Machine-learning estimates, not calculations

surrogate HSE06 run on monoclinic HfO2, single Ba atom replacing Hf directly beside a single N interstitial (remark: shallow levels aren't counted) finished: ε(+1/0) measured down from the conduction band edge = 4.04 eV